ML-r2SCAN+rVV10 with HSE06 band edges predicts that P-4m2 InGaSb2(001) [zincblende (100)] on Cmc21 SrBi2Ta2O9(100) has a valence offset (film less substrate) of 3.41 eV.
ML-HSEsol gives CoHg₇Tl₂₄Br₄₀ (I-4m2, tetragonal) a predicted band gap of 2.40 eV.
ML-HSE06 with spin–orbit coupling gives Ge₀.₂₈₁₂₅Si₀.₇₁₈₇₅/Si₀.₇₈₁₂₅Ge₀.₁₂₅Sn₀.₀₉₃₇₅ on Ge(001) (remark: this method failed a lab check) an electron barrier from the first layer into the second of 0.09 eV.
ML-r²SCAN gives a dilute solid solution of aluminum in silver (I4/mmm, tetragonal) a heat of solution from its element of -0.15 eV.
ML-r2SCAN+rVV10 gives Cu₃Au(111)/1L TiS₃ a unrelaxed work of separation of 1.04 J/m².
ML-r2SCAN+rVV10 predicts that amorphous Te₀.₅₁In₀.₂₆As₀.₂₃ (remark: a learned potential made the glass) has a formation energy of -0.15 eV/atom.
an ML model of a dielectric-dependent hybrid with spin–orbit coupling gives β-Al₀.₅In₀.₂₅Ga₁.₂₅O₃/β-In₀.₂₅Al₀.₇₅GaO₃ on β-Al₀.₂₅Ga₁.₇₅O₃(001) (remark: this method failed a lab check) a hole barrier from the first layer into the second of 0.10 eV.
ML-r2SCAN+rVV10 predicts that Mg(0001)/1L WS₂ has a unrelaxed work of separation of 0.46 J/m².
ML-r2SCAN and r2SCAN+rVV10 predicts that Ba₂SiTe₄ (P2₁/m, monoclinic) has a static dielectric constant of 13.2.
ML-r²SCAN predicts that a (100)-oriented surface of copper germanate (Pm-3m, cubic) (from the bulk band edges) has an ionization potential of 6.68 eV.
ML-r²SCAN predicts that NiCSe (Pbca, orthorhombic) has a shear modulus of 38.0 GPa.
ML-r2SCAN+rVV10 predicts that the SiO₂(001) (I-42d)/CuAu₃(100) (Pm-3m) interface (remark: this method failed a lab check) has a work of separation of 1.67 J/m².
ML-r²SCAN gives CrScAu₂S₄ (C2/c, monoclinic) a static dielectric constant of 13.0.
ML-r²SCAN gives a (10-11)-oriented surface of Ti₂GeN (P6₃/mmc, hexagonal) a work function of 3.81 eV.
ML-r²SCAN predicts that the Y₅Si₃/GaAs(100) interface has an interface energy of -1.09 J/m².
ML-r2SCAN+rVV10 gives K2TlAg3GeTe2Se12 (I-4m2) (remark: without LO-TO splitting) a highest zone-center phonon of 271 cm-1.
ML-r2SCAN+rVV10 predicts that C5H3PI2 (Fmm2) has a bulk modulus of 11.1 GPa.
ML-HSE06 predicts that GaLuHg₃O₆ (R3m, rhombohedral) has a predicted band gap of 2.18 eV.
ML-r2SCAN+rVV10 gives UK₂Sb₂S₆ (C2/m, monoclinic) a predicted band gap of 0.88 eV.
ML-HSE06 on a learned potential's paths gives Sr diffusion via vacancies in α-strontium metatantalate (ion charge: 2, path: the easiest) a migration barrier of 3.40 eV.
an ML model of a dielectric-dependent hybrid with spin–orbit coupling predicts that KNb₀.₅Ta₀.₅O₃/PbHfO₃ on LaScO₃(001) (remark: this method failed a lab check) has a hole barrier from the first layer into the second of -0.70 eV.
ML-r²SCAN gives a neutral Sc vacancy in Sc2Fe5GeB3 (Pmmm) (Sc-rich) a formation energy of 3.75 eV.
ML-r2SCAN+rVV10 with HSE06 band edges predicts that an InN(11-20) (P6₃mc)/SnO₂(100) (P4₂/mnm) stack has a valence offset (film less substrate) of 1.71 eV.
ML-r2SCAN+rVV10 predicts that amorphous hafnium boron oxynitride (Hf₀.₅₁B₀.₄₉O₀.₇₀₂N₀.₇₀₂) (remark: a learned potential made the glass) has a Young's modulus of 132 GPa.